Output of a DFT surrogate for known or invented materials (not first-principles results):

Formula	Space group	Case	Functional	Remark	Result
Nb<sub>2</sub>AgRuCl<sub>10</sub>F<sub>4</sub>	P-1	(10-1) slab	ML-r2SCAN+rVV10	-	surface formation energy 0.16 J/m²
La<sub>3</sub>Pt<sub>2</sub>Ge	I4<sub>1</sub>/amd	(001) slab	ML-DFT-r2SCAN	-	adsorption energy E<sub>ads</sub> of C at the r2SCAN level 2.70 eV
TaMn4Fe4Si6	I4/mmm	-	ML-DFT-r2SCAN	-	enthalpy of formation -0.31 eV/atom
AlPSb (Sb content 75%)/Al<sub>0.625</sub>Ga<sub>0.375</sub>As<sub>0.4375</sub>Sb<sub>0.5625</sub> heterojunction grown on GaAs(001)	-	-	ML-HSE06 with spin–orbit coupling	this method failed a lab check	valence-band edge of AlP<sub>0.25</sub>Sb<sub>0.75</sub> above that of Al<sub>0.625</sub>Ga<sub>0.375</sub>As<sub>0.4375</sub>Sb<sub>0.5625</sub> -0.02 eV
GeTiON<sub>2</sub>	P2<sub>1</sub>	-	ML-DFT-r2SCAN	-	electronic dielectric constant 6.58
ordered Mg<sub>0.5</sub>Cd<sub>0.5</sub>SnP<sub>2</sub>	I-4	(110) slab	ML-r2SCAN+rVV10	-	surface formation energy 0.89 J/m²
Pt<sub>2</sub>Mg<sub>2</sub>Te<sub>5</sub>	P3m1	-	ML-r2SCAN+rVV10	-	enthalpy of formation -0.57 eV/atom
InGa<sub>2</sub>	I4<sub>1</sub>/amd	-	ML-DFT-r2SCAN	-	enthalpy of formation 0.11 eV/atom
Ti<sub>3</sub>InSe	Pm-3m	neutral Ti vacancy, titanium chemical potential at its upper limit	ML-DFT-r2SCAN	-	E<sub>form</sub> 0.63 eV
CaSnO3/PbZr0.25Ge0.75O3 on LaAl0.75Ga0.25O3(001)	-	-	an ML model of a dielectric-dependent hybrid with spin–orbit coupling	this method failed a lab check	valence-band edge of CaSnO<sub>3</sub> above that of PbZr<sub>0.25</sub>Ge<sub>0.75</sub>O<sub>3</sub> -1.58 eV
amorphous Co52La48 oxynitride with 42% N	-	-	ML-r2SCAN with HSE06's shift	a learned potential made the glass; this method failed a lab check	estimated Tauc band gap 3.00 eV
La<sub>2</sub>Pd<sub>3</sub>AuSi<sub>4</sub>	P-4m2	-	ML-DFT-r2SCAN	-	ω<sub>p</sub> 4.80 eV
RbLuO<sub>2</sub>	R-3m	-	ML-DFT-HSE06	-	static dielectric constant 14.3
I-42d MgGeP<sub>2</sub>(001) grown on F-43m ZnS(110)	-	-	ML-r2SCAN+rVV10 with HSE06 band edges	-	valence-band edge of MgGeP<sub>2</sub> above that of ZnS 0.93 eV
CdSe/GaAs heterojunction grown on GaAs<sub>0.1875</sub>P<sub>0.8125</sub>(001)	-	-	ML-HSE06 with spin–orbit coupling	this method failed a lab check	conduction-band edge of GaAs above that of CdSe 0.86 eV
CdZn<sub>2</sub>BAs<sub>4</sub>	I-42m	-	ML-r2SCAN+rVV10	-	average linear thermal expansivity at T = 300 K 7.8 ppm/K